Machine-learning estimates, not calculations

Calculations on N migration by the vacancy mechanism in SiC (F-43m) (3C, on C's site, paired with a vacancy of C, charge +3) with ML-estimated HSE06 hybrid DFT yield a migration barrier of 4.86 eV.
With ML-predicted HSE06 hybrid DFT, we obtain for Ca_i diffusion in zinc-blende BAs (F-43m, cubic) (2+ charge state) a migration barrier of 1.97 eV.
With estimated r2SCAN meta-GGA, we obtain for migration of the W_Al–V_Al pair in zinc-blende AlAs (F-43m, cubic) (neutral charge state) a migration barrier of 2.18 eV.
With ML-estimated HSE06 hybrid DFT, we obtain for Cr migration by the interstitial mechanism in YOF (R-3m) (rhombohedral, charge +3) a migration barrier of 2.26 eV.
Calculations on Sb migration by the interstitial mechanism in Ge (Fd-3m) (diamond-cubic, charge +1) with ML-estimated HSE06 hybrid DFT yield a migration barrier of 1.05 eV.
With estimated r2SCAN meta-GGA, we obtain for N_i diffusion in zinc-blende ZnS (F-43m, cubic) (neutral charge state) a migration barrier of 1.52 eV.
With surrogate HSE06 hybrid DFT, we obtain for B_i diffusion in rock-salt MgO (Fm-3m, cubic) (1+ charge state) a migration barrier of 2.01 eV.
Calculations on Se_i diffusion in bixbyite In2O3 (Ia-3, cubic) (6+ charge state) with surrogate r2SCAN meta-GGA yield a migration barrier of 1.98 eV.